Estimates, from a fitted model

# ML-estimated Knoop hardness [GPa]; ML-estimated melting temperature T_m [K]; ML-estimated formation enthalpy [eV/atom]
HfTaRu, 7.3 2407 -0.48
W₀.₃₇Re₀.₆₃, 8.7 3144 0.00
Cr0.2Ni0.4Fe0.16Ga0.24, 3.01 1309 -0.23
NbCr2AlC2, 7.2 2041 -0.36
Sr2Cd0.2Cu0.8O3, 5.8 1812 -2.4
Bi₁.₃₀₁₅In₀.₀₆₈₅Sb₀.₅₅Pt, 4.50 1050 -0.35
Pm-3m Pt4C, 3.34 1561 0.15
SnTi₃, 6.1 1765 -0.38